# ML estimates for real and hypothetical materials

| formula | space group | system | functional | result |
|---|---|---|---|---|
| V₅Se₈ | C2/m | selenium vacancy diffusion, ion charge: -2, path: the easiest | ML-r2SCAN on a learned potential's paths | migration barrier 1.29 eV |
| Sr₂AgZn₄Ga₃ | P-4m2 | neutral Vac_Ag, in the silver-rich limit | ML-r2SCAN | defect formation energy 0.71 eV |
| Ba₂YMgGaTe₆ | Cmc2₁ | - | ML-r2SCAN | mean electron mass 0.32 electron masses |
| Ca₅HfTiSO₁₂ | P4₁ | - | ML-r2SCAN | shear modulus 66 GPa |